Machine-learning estimates, not calculations

According to ML-HSE06, a silicon atom occupying an oxygen site next to tungsten at a hafnium site in HfSiO4 [I41/amd] has a fixed-charge binding energy (q = -3) of 1.32 eV. According to ML-predicted HSE06, Ga_P + V_P complex [-1] in zinc-blende InP has a migration barrier of 2.27 eV. At the ML-estimated HSE06 level, Fe on Zr's site next to interstitial F in monoclinic ZrO2 (remark: shallow levels aren't counted) shows a +1/0 charge-state transition energy above the VBM of 0.77 eV. According to ML-HSE06, a W_In substitution next to a W_In substitution in bixbyite In2O3 has an energy lowering upon pairing, W_In(+3) + W_In(+3) + 2 e⁻ → W_In–W_In(+4) of -0.97 eV. At the ML-HSE06 level, a complex of an Al atom occupying a Zr site and an extra, interstitial Cr atom in HfZrO4 [Pc] (an ordered alloy) shows a binding energy (positive if they attract) (between neutral defects) of 3.68 eV. At the ML-predicted HSE06 level, the Ti_Ga-F_i pair in monoclinic Ga2O3 (remark: shallow levels aren't counted) shows a transition level below conduction band (+1/0) of 3.4 eV. At the ML-estimated HSE06 level, the 1NN complex of substitutional Al on the Hf site with an empty Hf lattice site in monoclinic HfO2 shows a reaction energy gain for Al_Hf(-1) + v_Hf(0) → Al_Hf–v_Hf(-1) of 0.77 eV. At the ML-estimated HSE06 level, the Mn interstitial immediately neighbouring substitutional Sc on the Y site in bixbyite Y2O3 shows a fixed-charge binding energy (q = +2) of 0.41 eV. At the estimated HSE06 level, the As_Al-F_i complex in α-Al2O3 [R-3c] shows a binding energy in the neutral charge state of 2.86 eV. At the surrogate HSE06 level, the Al_W-N_S pair in bulk 2H-WS2 (remark: shallow levels aren't counted) shows a -2/-3 thermodynamic level below the CBM of 0.46 eV. According to surrogate HSE06, P on O's site next to Y on Ge's site in quartz-type GeO2 has a binding energy of the complex formed via P_O(+1) + Y_Ge(-1) → P_O–Y_Ge(0) of 1.52 eV. At the estimated HSE06 level, a complex of K replacing a Ga atom and Zn at a Ga site in wurtzite GaN [P63mc] (remark: shallow levels aren't counted) shows a transition level above valence band (-2/-3) of 2.13 eV. At the estimated r2SCAN level, diffusing Co interstitials in charge state +1 in Sc2O3 (bixbyite) shows a migration barrier of 1.36 eV. At the ML-HSE06 level, B on C's site next to interstitial Cu in beta-SiC (remark: shallow levels aren't counted) shows a transition level above valence band (+1/0) of 0.31 eV. At the surrogate HSE06 level, a complex of an empty Mg lattice site and substitutional Cl on the O site at nearest-neighbour separation in rock-salt MgO shows a complex binding energy for total charge -1 of 2.06 eV. At the estimated HSE06 level, the Pd_Si-Sn_Si pair in silicon shows a binding energy for Pd_Si(0) + Sn_Si(0) → Pd_Si–Sn_Si(0) of 0.24 eV.